formula	space group	case	method	remark	(+/0) charge transition level above the VBM [eV]
calcium orthostannate (Ca$_{2}$SnO$_{4}$)	Pbam, No. 55	calcium-site scandium	ML-HSE06	further charges may be stable	4.45
Sc4GaN5	I4/m	N vacancy	ML-r2SCAN with HSE06 band edges	further charges may be stable	1.63
calcium sulfide (CaS)	Fm$\bar{3}$m, No. 225	calcium-site yttrium	ML-HSE06	further charges may be stable	3.40
Mg$_{5}$Se$_{4}$S	Immm, No. 71	sulfur-site arsenic	ML-HSE06	further charges may be stable	0.35